These calculated values have been blurred a little, so none is exact.

Within the approximate r²SCAN+rVV10 with HSE06 band edges approximation, the valence band discontinuity ΔE$_{v}$ (positive if higher in the film) for the Pbam PbZrO$_{3}$ (100)/C2/m BiSe$_{2}$ (100) heterojunction takes the value about -1.7 eV.
When the R$\bar{3}$c Al$_{2}$O$_{3}$ (01$\bar{1}$2)/P4$_{1}$2$_{1}$2 SiO$_{2}$ (001) heterojunction is treated with approximate r²SCAN+rVV10 with HSE06 band edges, the valence band discontinuity ΔE$_{v}$ (positive if higher in the film) is about 0.8 eV.
Property: valence band discontinuity ΔE$_{v}$ (positive if higher in the film); system: C2/m AlNbO4(20-1) on P-3m1 La2O3(01-11); approximate r²SCAN+rVV10 with HSE06 band edges value: about -0.44 eV.
The valence band discontinuity ΔE$_{v}$ (positive if higher in the film) obtained with approximate r²SCAN+rVV10 with HSE06 band edges for the P$\bar{3}$m1 PtS$_{2}$ (0001)/P6$_{3}$mc GaN (10$\bar{1}$0) heterojunction is about 1.78 eV.
For the Fm$\bar{3}$m BaO (100)/I2$_{1}$3 Hg$_{3}$S$_{2}$Cl$_{2}$ (100) heterojunction, approximate r²SCAN+rVV10 with HSE06 band edges gives the valence band discontinuity ΔE$_{v}$ (positive if higher in the film) as 0.47 eV.
For P63mc AlN(0001)B on F-43m GaN(111)A, the approximate r²SCAN+rVV10 with HSE06 band edges valence band discontinuity ΔE$_{v}$ (positive if higher in the film) is -1.38 eV.
Based on approximate r²SCAN+rVV10 with HSE06 band edges, the valence band discontinuity ΔE$_{v}$ (positive if higher in the film) for the P6$_{3}$/mmc WSe$_{2}$ (0001)/P6$_{3}$mc ZnO (0001)A heterojunction is estimated at about 0.71 eV.
With approximate r²SCAN+rVV10 with HSE06 band edges, the valence band discontinuity ΔE$_{v}$ (positive if higher in the film) for the P4$_{2}$/nmc HfO$_{2}$ (001)/P$\bar{4}$m2 Si$_{3}$Ge (110) [diamond structure (100)] heterojunction is -4.74 eV.
Note on the R$\bar{3}$m AgScO$_{2}$ (0001)/F$\bar{4}$3m BN (110) heterojunction: valence band discontinuity ΔE$_{v}$ (positive if higher in the film) with approximate r²SCAN+rVV10 with HSE06 band edges is 2.9 eV.
Approximate r²SCAN+rVV10 with HSE06 band edges puts the valence band discontinuity ΔE$_{v}$ (positive if higher in the film) for the F$\bar{4}$3m AlP (100)/Pnma Sr$_{2}$Si (001) heterojunction at -1.34 eV.
Based on approximate r²SCAN+rVV10 with HSE06 band edges, the valence band discontinuity ΔE$_{v}$ (positive if higher in the film) for the Fm$\bar{3}$m MgS (100)/I4/mmm Ba$_{2}$SnO$_{4}$ (001) heterojunction is estimated at 0.78 eV.
